Machine-learning estimates, not calculations

| compound | functional | work of separation W_sep [J/m^2] |
|---|---|---|
| PaAs₂(001) [P4/nmm]/YPt₂(110) [Fd3̄m] | estimated r2SCAN+rVV10 | 2.36 |
| PrNbO₄(221̄) [C2/c]/K₂PdCl₄(100) [P4/mmm] | estimated r2SCAN+rVV10 | 0.48 |